Machine-learning estimates, not calculations

Within surrogate hybrid DFT (HSE06), a pair made of an As-for-O substitution and a Sr-for-Hf substitution in baddeleyite-type hafnium oxide (remark: shallow levels aren't counted) is found to have a (−1/+1) level relative to the valence band maximum of 2.66 eV.
A pair made of a F-for-N substitution and Mn at an interstitial site in boron nitride (F4̄3m) was studied in ML-estimated hybrid DFT (HSE06), where its E_bind (positive means attraction) for Fermi level at the valence band maximum equals -2.9 eV.
Cl on O's site next to Ge on In's site in bixbyite In2O3 (Ia-3) was studied in ML-predicted hybrid DFT (HSE06), where its E_bind (positive means attraction) for Cl_O[+1] + Ge_In[+1] ⇌ (Cl_O–Ge_In)[+2] equals -0.34 eV.
A pair made of an As-for-Ga substitution and a B-for-Ga substitution in gallium nitride was studied in ML-predicted hybrid DFT (HSE06) (remark: shallow levels aren't counted), where its (0/+2) level relative to the valence band maximum equals 2.37 eV.
A pair made of a Ba-for-Ga substitution and a Sb-for-Ga substitution in gallium phosphide was studied in ML-estimated hybrid DFT (HSE06) (remark: shallow levels aren't counted), where its (+1/+2) level relative to the valence band maximum equals 0 eV.
A pair made of a Cd-for-Si substitution and interstitial C in 4H-silicon carbide (P6₃mc) was studied in estimated hybrid DFT (HSE06) (remark: shallow levels aren't counted), where its (−1/0) level relative to the valence band maximum equals 2.03 eV.
A pair made of a Se-for-O substitution and F at an interstitial site in alpha-alumina was studied in estimated hybrid DFT (HSE06), where its E_bind (positive means attraction) for Fermi level in the middle of the gap equals 0.4 eV.
Within estimated DFT (r2SCAN), vacancy-mediated I diffusion on the O sublattice in tetragonal tin monoxide (P4/nmm) (triply positive) is found to have a migration barrier of 1.8 eV.
A pair made of a Nb-for-Al substitution and a P-for-Al substitution in rhombohedral perovskite lanthanum aluminate was studied in surrogate hybrid DFT (HSE06), where its E_bind (positive means attraction) for Nb_Al[0] + P_Al[−1] ⇌ (Nb_Al–P_Al)[−1] equals 0.45 eV.
Clᵢ diffusion in bulk 2H-tungsten disulfide (P6₃/mmc) (singly positive) was studied in surrogate hybrid DFT (HSE06), where its migration barrier equals 1.29 eV.
A pair made of a Cu-for-Zr substitution and a Ga-for-Hf substitution in HZO (Pc) (ordered mixed crystal) was studied in estimated hybrid DFT (HSE06) (remark: shallow levels aren't counted), where its (−1/0) level relative to the valence band maximum equals 1.06 eV.
Within estimated DFT (r2SCAN), Asᵢ diffusion in zinc telluride (net charge 0) is found to have a migration barrier of 0.44 eV.
A pair made of a Be-for-Sc substitution and a Ti-for-Sc substitution in cubic scandium oxide was studied in surrogate hybrid DFT (HSE06) (remark: shallow levels aren't counted), where its (+1/+2) level relative to the valence band maximum equals 0.65 eV.
Within ML-hybrid DFT (HSE06), a pair made of a vacant Si site and C at an interstitial site in zinc-blende SiGe (ordered mixed crystal) is found to have an E_bind (positive means attraction) for neutral pair from neutral constituents of 2.43 eV.
Si migration by the interstitial mechanism in C (Fd-3m) (diamond-cubic, charge -2) was studied in estimated hybrid DFT (HSE06), where its migration barrier equals 4.64 eV.
A pair made of a Ba-for-Zr substitution and a C-for-O substitution in m-zirconia was studied in estimated hybrid DFT (HSE06) (remark: shallow levels aren't counted), where its (−4/−2) level's depth below the conduction band minimum equals 1 eV.